formula & symmetry & system & functional & remark & result \\
\hline
amorphous Zr (ρ = 2.249 g/cm³) & - & - & ML-r²SCAN+rVV10 & a learned potential made the glass & Young's modulus 70 GPa \\
VTi$_5$ & Cmmm & (001) facet & ML-r²SCAN & - & surface energy 1.98 J/m2 \\